Within ML-DFT-r2SCAN, Re0.56Zr0.44 metallic glass (2.168 g/cc) (remark: a learned potential made the glass) is found to have a static dielectric constant of 18.